bilayer AgSiSO3F3; ML-r²SCAN+rVV10 (remark: this method failed a lab check); work of separation 0.219 J/m2
Ni₂AsS₂ homobilayer; ML-r²SCAN+rVV10 (remark: this method failed a lab check); work of separation 0.454 J/m2
TaSe₂Br₂ homobilayer; ML-r²SCAN+rVV10 (remark: this method failed a lab check); work of separation 0.231 J/m2
bilayer AlSiSe3; ML-r²SCAN+rVV10 (remark: this method failed a lab check); work of separation 0.246 J/m2
Nb₄Co₂NiSe₁₂ homobilayer; ML-r²SCAN+rVV10 (remark: this method failed a lab check); work of separation 0.348 J/m2
Cd(OFr)₂ homobilayer; ML-r²SCAN+rVV10 (remark: this method failed a lab check); work of separation 0.353 J/m2
Cr₃Se₄ homobilayer; ML-r²SCAN+rVV10 (remark: this method failed a lab check); work of separation 0.368 J/m2
bilayer GeAs2; ML-r²SCAN+rVV10 (remark: this method failed a lab check); work of separation 0.319 J/m2
bilayer V2Te2O7F2; ML-r²SCAN+rVV10 (remark: this method failed a lab check); work of separation 0.795 J/m2
Zr₂PTe₂ homobilayer; ML-r²SCAN+rVV10 (remark: this method failed a lab check); work of separation 0.361 J/m2
ThS₂ homobilayer; ML-r²SCAN+rVV10 (remark: this method failed a lab check); work of separation 0.353 J/m2
bilayer MgS; ML-r²SCAN+rVV10 (remark: this method failed a lab check); work of separation 0.290 J/m2
MoCoSO₆ homobilayer; ML-r²SCAN+rVV10 (remark: this method failed a lab check); work of separation 0.427 J/m2
VNi₂Te₂ homobilayer; ML-r²SCAN+rVV10 (remark: this method failed a lab check); work of separation 0.381 J/m2
LiGaI₄O₁₂ homobilayer; ML-r²SCAN+rVV10 (remark: this method failed a lab check); work of separation 0.714 J/m2
bilayer NaTi2O4(OH); ML-r²SCAN+rVV10 (remark: this method failed a lab check); work of separation 0.502 J/m2
bilayer TaFeTe3; ML-r²SCAN+rVV10 (remark: this method failed a lab check); work of separation 0.334 J/m2
two-layer Bi₂Te₃ (bulk space group 2); ML-r²SCAN+rVV10 (remark: this method failed a lab check); work of separation 0.301 J/m2
CuSe homobilayer; ML-r²SCAN+rVV10 (remark: this method failed a lab check); work of separation 0.374 J/m2
bilayer GeSiS3; ML-r²SCAN+rVV10 (remark: this method failed a lab check); work of separation 0.269 J/m2
PdTa₂Te₃ homobilayer; ML-r²SCAN+rVV10 (remark: this method failed a lab check); work of separation 0.379 J/m2
CrO₂Cl₂ homobilayer; ML-r²SCAN+rVV10 (remark: this method failed a lab check); work of separation 0.186 J/m2
bilayer WNi2Te4; ML-r²SCAN+rVV10 (remark: this method failed a lab check); work of separation 0.370 J/m2